These notes report only estimates from a machine-learned model of what the named methods would give, not calculations or measurements. Some random noise has been added.

With estimated r²SCAN, the relaxed work of adhesion for the Cu(111)/rhombohedral MoB2-type MoB2(10-14) interface after the addition of 1.0e15 N atoms per square centimetre (remark: not checked against measurements) is about 2.3 J/m².
In the estimated r2SCAN+rVV10 description of Cu(111) in contact with tugarinovite-type MoO2(100) across an interface containing 3/4 ML of C (remark: this method has passed no lab check, and failed one on pairs that react), the work of adhesion (energy per area to part the interface into relaxed surfaces, leaving the impurity where the energy is lower) is 0.8 J/m².
The estimated r2SCAN+rVV10 result for the work of adhesion (energy per area to part the interface into relaxed surfaces, leaving the impurity where the energy is lower) of an overlayer of CuZn(110) on wurtzite-type GaN(10-10) with 1.2e15 atoms/cm² of Si at the buried interface (remark: this method failed its lab check) is about 2.0 J/m².
The estimated r2SCAN+rVV10 result for the work of separation of the La(001)/Hf-terminated orthorhombic perovskite-type SrHfO3(101) junction incorporating 4.5 O atoms per square nanometre (remark: this method failed a lab check: a work of adhesion's change between two substrates) is 1.8 J/m².
Density functional theory with estimated r2SCAN+rVV10 puts the relaxed separation work for TiO2(110) (rutile type) covered first with H at a dose of 7.8e14 cm^-2 and then with Zn(0001) (remark: this method failed a lab check: a work of adhesion's change between two substrates) at 0.5 J/m².
Result for the Sn(100)/scheelite-type HfGeO4(001) interface with S at an areal density of 8.5 nm^-2 (remark: not checked against measurements), estimated r²SCAN level, film-substrate work of separation (including relaxation, with the impurity remaining on the surface where it is more stable): 0.1 J/m².
For an interface holding 4.3 atoms/nm² of H between Pt(001) and fluorite-type SrF2(111) (remark: this method failed a lab check: a work of adhesion's change between two substrates), the relaxed separation work (lower of the values for leaving the impurity on the film or on the substrate) expected from estimated r2SCAN+rVV10 is 0.5 J/m².
